In place of calculations or measurements, all entries below give a machine-learned model's estimate of what the named method would yield. Some random noise has been added.

For the CaSi/Ge (001) heterointerface hosting B at an interstitial site (remark: an idealized interface), we find the ML-estimated DFT (r2SCAN) segregation energy (dopant energy at the best interface site minus that inside the semiconductor) to be -2.97 eV.
Based on ML-estimated DFT (r2SCAN), the bulk-to-interface transfer energy (dopant energy at the best interface site minus that in the semiconductor) for one Ag atom in an interstitial position at the boundary between Si (001) and a film of Au (remark: an idealized interface) is estimated at about -2.5 eV.
ML-estimated hybrid DFT (HSE06) pairing energy for neutral defects (> 0 is attractive) for the platinum–chlorine complex (Pt(i)–Cl(i)) in 2H-tungsten diselenide: about 0.71 eV.
The sequential binding energy (energy with which the preformed neutral cluster holds one further neutral interstitial) for Cu at an interstitial site bound to a vacant site bordered by two Ge in substitutional positions in Si-I, according to ML-estimated hybrid DFT (HSE06), is 3.79 eV.
The relaxed interfacial work of separation that ML-estimated r²SCAN+rVV10 assigns to a layer of Ir (111) on a substrate of KCl (001) (rock salt type) with Cl at a coverage of 0.80 ML sandwiched between them (remark: this method failed a lab check: a work of adhesion's change between two substrates) is about 0.26 J m⁻².
The ML-estimated DFT (r2SCAN) data give the relaxed separation work for the Rh (111)/Sr2TiO4 (001) (K2NiF4 type) interface after the addition of a sheet density of 1.3e15 Cl atoms per cm² (remark: not checked against measurements) as about 0.6 J m⁻².
With ML-estimated hybrid DFT (HSE06), the binding energy (neutral defects, positive means attraction) for the hafnium-platinum pair (HfSi–PtSi) in silicon is about 1.24 eV.
The short answer is that the ML-estimated hybrid DFT (HSE06) binding energy (positive if they attract) (between neutral defects) for a vacancy of O next to Ni on Hf's site in HfSiO4 (I41/amd) is 4.56 eV.
ML-estimated DFT (r2SCAN) | one P atom in place of a host Si atom located at the Si (110)/Zr5Ge3 boundary (remark: an idealized interface) | segregation energy (negative when the best interface site is more stable than a site inside the semiconductor) | about -1.4 eV
With the ML-estimated hybrid DFT (HSE06) functional, the binding energy of the complex (positive means attraction) for neutral defects for a S–Y defect pair (SSi–YSi) in zincblende SiGe (ordered alloy) works out to 1.6 eV.
Q: What is the ML-estimated hybrid DFT (HSE06) binding energy for neutral pair from neutral constituents (energy cost of separating the pair) for Br on As's site next to C on As's site in zinc-blende AlAs (F-43m)? A: 2.0 eV.
We consider substitutional Nb complexed with substitutional Mo in diamond-cubic Ge, for which the ML-estimated hybrid DFT (HSE06) association energy for neutral defects (isolated defects minus complex) is about 1.7 eV.
Next is a vacancy with one Mg and three B on neighbouring lattice sites in diamond cubic elemental silicon (remark: all defects neutral), where ML-estimated hybrid DFT (HSE06) puts the total vacancy-dopant binding energy at 3.4 eV.
